Estimates from a network trained on simulations for possibly hypothetical materials:

Calculations on Br_S in CaS (Fm-3m) with ML-r2SCAN with HSE06 band edges (remark: further charges may be stable) yield a (0/+) charge transition level above the VBM of 3.39 eV.
Calculations on monolayer Sb2Te3 on Ga(010) with ML-r2SCAN+rVV10 with HSE06 band edges (remark: this method failed a lab check) yield an n-type Schottky barrier of -0.22 eV.
Calculations on amorphous Si11As23Te55Se11 (at.%) with ML-r2SCAN+D3 (remark: a learned potential made the glass) yield an energy of formation of 0.04 eV per atom.
Calculations on CuPd(110) on Na2O(110) (antifluorite structure) with ML-r2SCAN+rVV10 (remark: this method failed a lab check) yield an interface separation energy of 1.23 J/m².
Calculations on the interface between W (110) and GaN (10−10) (wurtzite structure) with ML-r2SCAN+rVV10 with HSE06 band edges yield an n-type Schottky barrier of 1.11 eV.
Calculations on Ca3I18PuSn2 (C2/m) with ML-r2SCAN+rVV10 yield a hole mass of 2.04 m_e.
Calculations on the ZnIn2Se4 bilayer with ML-r2SCAN+rVV10 (remark: this method failed a lab check) yield a separation energy per unit area of 0.340 J/m².
With ML-r2SCAN, quasi-harmonic to first order, we obtain for AlCe3 (P21/m) a mean linear thermal expansion coefficient at 300 K from r2SCAN of 12.0 ppm/K.
With ML-r2SCAN+rVV10, we obtain for C2HfN5Y (P1) a predicted E_gap of 2.21 eV.
Calculations on P-3m1 Hf2N2S(01-11) on P-4m2 AlInP2(112) [zincblende (110)] with ML-r2SCAN+rVV10 (remark: this method failed a lab check) yield a work of separation per unit area of 0.89 J/m².
With ML-DFT-r2SCAN, we obtain for the (1 0 0) surface plane of BaGeS5Sn (C2/c) an IP of 5.98 eV.
Calculations on the VPS3 bilayer with ML-r2SCAN+rVV10 (remark: this method failed a lab check) yield a separation energy per unit area of 0.264 J/m².
With ML-r2SCAN+rVV10, we obtain for amorphous (BaO)0.426(Nb2O5)0.181(GeO2)0.284(Ta2O5)0.11 (remark: a learned potential made the glass) a Young's modulus (Y) of 57 GPa.
With ML-r2SCAN+rVV10 with HSE06 band edges, we obtain for a stannite-type Ag2ZnSnS4 (001)/rhombohedral CaPtF6 (01-12) heterostructure an E_v(film) - E_v(substrate) of 3.43 eV.
Calculations on a rhombohedral RbTbS2 (10-14)/cubic BaF2 (110) heterostructure, lattice match 2 with ML-r2SCAN+rVV10 with HSE06 band edges (remark: 4f levels left out) yield an E_v(film) - E_v(substrate) of 4.66 eV.
Calculations on the (10-3) surface of ZnFeAl2SiN5 (P21) with ML-DFT-r2SCAN yield a surface energy γ of 2.11 J/m².
With ML-DFT-r2SCAN, we obtain for Na2O7Si3 (P2/c) a predicted E_gap of 5.48 eV.
Calculations on Cs migration by the vacancy mechanism in Cs5IO6 (C2/m) (charge: 2, path: the easiest) with ML-r2SCAN on a learned potential's paths yield a barrier height for migration of 0.43 eV.
With ML-r2SCAN+rVV10, we obtain for Cs4O12Pt5 (R-3m) a B_0 of 58 GPa.
Calculations on Na4Ti5O12 (C2/m) with ML-DFT-r2SCAN yield a B_0 of 105 GPa.
Calculations on ScSi3Y3 (Pnma) with ML-DFT-r2SCAN yield a formation enthalpy of -0.84 eV per atom.
With ML-DFT-r2SCAN, we obtain for Ni6Pb5Sc3 (P63/mmc) an ω_p of 2.69 eV.
Calculations on IrPtWZn (I-4m2) with ML-DFT-r2SCAN yield a predicted E_gap of 0.00 eV.
With ML-DFT-r2SCAN, we obtain for AlF5Sr (Fmm2) a hole mass of 9.1 m_e.
With ML-r2SCAN+rVV10, we obtain for C6H5FN2S2 (P21/c) a hole mass of 6.1 m_e.
With ML-r2SCAN on a learned potential's paths, we obtain for O hopping between interstitial positions in In2OY6 (Fm-3m) (path: the easiest) a barrier height for migration of 1.47 eV.
Calculations on Ba2BePt2 (Immm) with ML-DFT-r2SCAN yield a B_0 of 51.6 GPa.
Calculations on AlNi2Sb2Sc3Si (P3m1) with ML-DFT-r2SCAN yield a B_0 of 106 GPa.
With ML-DFT-r2SCAN, we obtain for Pd6S17Sb4Se3Sr4 (P-1) a direction-averaged phonon thermal conductivity of the isotopically pure crystal at 300 K from the Boltzmann transport equation with r2SCAN of 0.89 W m⁻¹ K⁻¹.
Calculations on the (1 0 2) surface plane of CrNa2O4Rb (I-42m) with ML-r2SCAN+U yield an IP of 2.74 eV.
Calculations on the interface between Al3Sc (111) and Hf-terminated SrHfO3 (010) (orthorhombic perovskite structure) with ML-r2SCAN+rVV10 with HSE06 band edges yield an n-type Schottky barrier of 1.88 eV.
With ML-DFT-r2SCAN, we obtain for amorphous SiO2/HfO2 with a dipole layer of Y oxide (remark: a learned potential made the glass; this method failed a lab check; the HfO2 is largely crystalline) a threshold voltage shift ΔV_th of -0.389 V.